ML estimates for materials that may not exist (not first-principles results):

ML-r2SCAN+U, with HSE06's ε∞ run on Fe3Na5Sb2O10 in P1, #1 finished: low-frequency dielectric constant = 15
ML-GGA-PBEsol run on BaY(PO4)2 in C2/m finished: low-frequency dielectric constant = 12
ML-r²SCAN run on Al3Mg9Y3Na8SiP16 in P1, #1 finished: low-frequency dielectric constant = 16
ML-r2SCAN+U and HSE06 run on Nb2Sn2O7 in C2/m, #12 finished: low-frequency dielectric constant = 45
ML-r2SCAN and r2SCAN+rVV10 run on AlKSe2 in I-42d, #122 finished: low-frequency dielectric constant = 8
ML-r²SCAN run on ordered Cs0.125Rb0.875Au in R-3m, #166 finished: low-frequency dielectric constant = 9
ML-r²SCAN run on CsMgCO3F in P-62m, #189 finished: low-frequency dielectric constant = 6.4
ML-r²SCAN run on La3Ag3GeS8 in R-3m, #166 finished: low-frequency dielectric constant = 21
ML-r2SCAN and r2SCAN+rVV10 run on La3IO15 in R3, #146 finished: low-frequency dielectric constant = 12
ML-r2SCAN+U and HSE06 run on V3Ba2O9 in P21, #4 finished: low-frequency dielectric constant = 13
ML-r2SCAN+U+rVV10 and HSE06 run on Fe3V7Al2Ac3O24 in Pc, #7 finished: low-frequency dielectric constant = 26
ML-r2SCAN and r2SCAN+rVV10 run on SD-Li2PO2N finished: low-frequency dielectric constant = 6.2